Estimates for ideal, clean interfaces

Ca2ZnN2(001) with a CrB4(100) overlayer was studied in ML-r2SCAN+rVV10 (remark: this method failed a lab check: work of separation), where its work of separation equals 2.5 J/m².
Within ML-r2SCAN+rVV10, ThTe(110) with a PtAl(110) overlayer is found to have a work of separation of 2.8 J/m².
the interface between Ce(111) and ZnO(10−10) was studied in ML-r2SCAN+rVV10 (remark: this method failed a lab check: a work of adhesion's change between two substrates), where its work of separation equals 2 J/m².
I4/mcm KInTe2(100) on R-3m Sb2Te3(0001) was studied in ML-r2SCAN+rVV10, where its work of separation equals 0.2 J/m².
Within ML-r2SCAN+rVV10, Ir3Si(001) with an YIr2(110) overlayer is found to have a work of separation of 4.8 J/m².
Within ML-r2SCAN+rVV10, Pm-3n Nb3Au(111) on Pnma SrH2(001) (remark: this method failed a lab check: work of separation) is found to have a work of separation of 1.8 J/m².
SrZnF4(101) with a hexagonal GaN(10-10) overlayer was studied in ML-r2SCAN+rVV10, where its work of separation equals 1.4 J/m².
CuSe2(010) with a β-W(100) overlayer was studied in ML-r2SCAN+rVV10, where its work of separation equals 3.5 J/m².
TaTe2(20-1) with a ZrMo2(111) overlayer was studied in ML-r2SCAN+rVV10, where its work of separation equals 2 J/m².
Within ML-r2SCAN+rVV10, TaIrTe4(001) with a BaMoO3(110) overlayer is found to have a work of separation of 0.4 J/m².
Within ML-r2SCAN+rVV10, LaN(100) with an InP(100) overlayer is found to have a work of separation of 1.2 J/m².
Within ML-r2SCAN+rVV10, LaZn5(0001) with a ScSe(100) overlayer is found to have a work of separation of 1.4 J/m².
Ac2O3(0001) with a tetragonal HfO2(101) overlayer was studied in ML-r2SCAN+rVV10, where its work of separation equals 1.7 J/m².
P4/nmm CuMnAs(001) on R-3m Y2C(10-14) was studied in ML-r2SCAN+rVV10, where its work of separation equals 2.6 J/m².
Within ML-r2SCAN+rVV10, Pm-3m BaSnO3(100) on Fd-3m MgRh2O4(100) is found to have a work of separation of 2.5 J/m².
Within ML-r2SCAN+rVV10, BaF2(110) with an YbIn(110) overlayer (remark: this method failed a lab check: work of separation) is found to have a work of separation of 0.8 J/m².
Cu3Au(111) with a Ti(10-11) overlayer was studied in ML-r2SCAN+rVV10, where its work of separation equals 3.7 J/m².
the interface between Ir(001) and BaWO4(001) was studied in ML-r2SCAN+rVV10 (remark: this method failed a lab check: a work of adhesion's change between two substrates), where its work of separation equals 1.1 J/m².
Ta2O5(100) with a WN(10-10) overlayer was studied in ML-r2SCAN+rVV10 (remark: this method failed a lab check: work of separation), where its work of separation equals 1 J/m².
NiSi(001) with a Ti2GaC(0001) overlayer was studied in ML-r2SCAN+rVV10, where its work of separation equals 4.2 J/m².
Within ML-r2SCAN+rVV10, the interface between Pb(111) and NbB(111) (remark: this method has passed no lab check, and failed one on pairs that react) is found to have a work of separation of 1.9 J/m².
Immm Nb3B4(001) on Pmmn Cu3Ge(100) was studied in ML-r2SCAN+rVV10, where its work of separation equals 3.5 J/m².
VB2(10-11) with a NbIr3(100) overlayer was studied in ML-r2SCAN+rVV10, where its work of separation equals 4.8 J/m².
Within ML-r2SCAN+rVV10, AuZn(111) with a PtGe(001) overlayer is found to have a work of separation of 2.2 J/m².
Within ML-r2SCAN+rVV10, P42/mnm RuO2(110) on I4/mcm CsN3(100) (remark: this method failed a lab check: work of separation) is found to have a work of separation of 0.8 J/m².
Within ML-r2SCAN+rVV10, Mg3P2(100) with a CaSe(100) overlayer is found to have a work of separation of 0.6 J/m².
ZnAl2O4(100) with a ZrSiS(001) overlayer was studied in ML-r2SCAN+rVV10 (remark: this method failed a lab check: work of separation), where its work of separation equals 1.4 J/m².
Rh(100) with a TaMoN(001) overlayer was studied in ML-r2SCAN+rVV10, where its work of separation equals 3.1 J/m².
UO3(100) with a MgSiAs2(101) overlayer was studied in ML-r2SCAN+rVV10, where its work of separation equals 1.1 J/m².
Sr3SiO(100) with a LaPd3(110) overlayer was studied in ML-r2SCAN+rVV10 (remark: this method failed a lab check: work of separation), where its work of separation equals 2 J/m².
XeF4(10-2) with a BaSnO3(110) overlayer was studied in ML-r2SCAN+rVV10, where its work of separation equals 2.3 J/m².
Pm-3m CoAl(110) on I4/mcm Pt3Ge(112) was studied in ML-r2SCAN+rVV10, where its work of separation equals 3.9 J/m².